Surrogate-model predictions

formula; symmetry; system; method; result
wurtzite GaN; -; Sn_Ga-In_Ga pair; ML-estimated HSE06; pairing energy (neutral defects, positive means attraction) -0.02 eV
zinc-blende InP; F-43m, #216; O_i-Nb_In pair; ML-predicted HSE06; pairing energy (E_F = E_v + E_g/2, positive means attraction) 0.33 eV